Surrogate-model predictions

Q: What does surrogate r2SCAN+rVV10 give for Hf2Si(001) [I4/mcm] deposited on ScB2(10-11) [P6/mmm]?
A: The separation work is 4.13 J/m2.

Q: What does surrogate r2SCAN+rVV10 give for R-3c LaCuO3(01-12) on Pm-3m LaAlO3(100) (remark: this method failed a lab check: work of separation)?
A: The separation work is 3.17 J/m2.

Task: estimate the surrogate r2SCAN+rVV10 result for P6/mmm MgB2(10-11) on Im-3m Nb(111).
Answer: separation work 3.45 J/m2

Task: estimate the surrogate r2SCAN+rVV10 result for Tm(0001) [P6_3/mmc] deposited on PtIn2(111) [Fm-3m].
Answer: separation work 2.81 J/m2

Task: estimate the surrogate r2SCAN+rVV10 result for Pd7Se4(110) [P2_12_12] deposited on RuB2(110) [Pmmn].
Answer: separation work 2.69 J/m2

Q: What does surrogate r2SCAN+rVV10 give for MnPt(001) [P4/mmm] deposited on TiGe2(111) [Fddd]?
A: The separation work is 3.12 J/m2.

Q: What does surrogate r2SCAN+rVV10 give for I4/mmm Hf3Te2(001) on P6/mmm ScB2(0001)?
A: The separation work is 1.76 J/m2.

Task: estimate the surrogate r2SCAN+rVV10 result for ScB12(100) [Fm-3m] deposited on ZrO2(100) [P4_2/nmc] (remark: this method failed a lab check: work of separation).
Answer: separation work 2.06 J/m2

Task: estimate the surrogate r2SCAN+rVV10 result for Hf(0001)/ZrSi(210) (remark: this method has passed no lab check, and failed one on pairs that react).
Answer: ideal work of separation (W_sep) 3.7 J/m2

Task: estimate the surrogate r2SCAN+rVV10 result for Bi2O2Se(103) [I4/mmm] deposited on Li2O(111) [Fm-3m].
Answer: separation work 0.52 J/m2

Task: estimate the surrogate r2SCAN+rVV10 result for Ba2ZnBi2(010) [Ibam] deposited on Zr3GeO8(001) [I-42m].
Answer: separation work 0.81 J/m2

Q: What does surrogate r2SCAN+rVV10 give for AlF3(01-12) [R-3c] deposited on Sr2Si(100) [Pnma]?
A: The separation work is 0.67 J/m2.

Task: estimate the surrogate r2SCAN+rVV10 result for TiRe(100) [Pm-3m] deposited on Sr2NBr(10-11) [R-3m] (remark: this method failed a lab check: work of separation).
Answer: separation work 0.94 J/m2

Q: What does surrogate r2SCAN+rVV10 give for Fddd TiSi2(111) on Cmc21 Ge2ON2(100) (remark: this method failed a lab check: work of separation)?
A: The separation work is 2.4 J/m2.

Task: estimate the surrogate r2SCAN+rVV10 result for TaSi2(0001) [P6_422] deposited on LiOH(001) [P4/nmm] (remark: this method failed a lab check: work of separation).
Answer: separation work 0.59 J/m2

Task: estimate the surrogate r2SCAN+rVV10 result for Fm-3m Au(100) on C2/m HgCdO2(11-1) (remark: this method failed a lab check: work of separation).
Answer: separation work 1.24 J/m2

Task: estimate the surrogate r2SCAN+rVV10 result for LaSn3(100) [Pm-3m] deposited on YAg(110) [Pm-3m].
Answer: separation work 2.03 J/m2

Q: What does surrogate r2SCAN+rVV10 give for InSiTe3(0001) [P-31m] deposited on BAs(111)B [F-43m]?
A: The separation work is 0.41 J/m2.

Q: What does surrogate r2SCAN+rVV10 give for W(110) on HfO2(100) (polar orthorhombic hafnia structure) (remark: this method failed a lab check: a work of adhesion's change between two substrates)?
A: The ideal work of separation (W_sep) is 2.15 J/m2.

Q: What does surrogate r2SCAN+rVV10 give for W(100) [Pm-3n] deposited on Cs2O(0001) [R-3m] (remark: this method failed a lab check: work of separation)?
A: The separation work is 0.61 J/m2.

Task: estimate the surrogate r2SCAN+rVV10 result for P6/mmm YSi2(11-20) on Fm-3m Cu(100).
Answer: separation work 2.3 J/m2

Task: estimate the surrogate r2SCAN+rVV10 result for Immm Nb3B4(001) on P42/mnm MgF2(100) (remark: this method failed a lab check: work of separation).
Answer: separation work 0.63 J/m2

Task: estimate the surrogate r2SCAN+rVV10 result for Sr3Ti2O7(001) [I4/mmm] deposited on ZnAl2Se4(001) [I-4].
Answer: separation work 1.23 J/m2

Q: What does surrogate r2SCAN+rVV10 give for Fm-3m GeTe(111) on I41/amd TbAsO4(100)?
A: The separation work is 0.37 J/m2.